Formula & Symmetry & System & Method & Remark & Result \\
\hline
SnCaTe2 & Pmc21 & at 300 K & ML-r2SCAN+rVV10 & - & phonon thermal conductivity of the isotopically pure crystal 1.15 W m⁻¹ K⁻¹ \\
orthorhombic VNb$_{3}$Zr$_{2}$O$_{14}$ & Imm2, #44 & - & ML-HSE06 hybrid DFT & - & formation energy from the elements -2.91 eV atom⁻¹ \\
GaP$_{0.375}$Sb$_{0.625}$–ZnSe$_{0.8125}$Te$_{0.1875}$ heterointerface, strained to GaAs (001) & - & - & ML-HSE06+SOC & this method failed a lab check & conduction band offset E$_{c}$(ZnSe$_{0.8125}$Te$_{0.1875}$) − E$_{c}$(GaP$_{0.375}$Sb$_{0.625}$) -0.11 eV \\
orthorhombic LuSc$_{3}$(BO$_{3}$)$_{4}$ & Fdd2, #43 & - & ML-r2SCAN meta-GGA & - & static dielectric constant 12.5 \\